A: Nb2S has an ML-estimated Poisson's ratio of 0.28.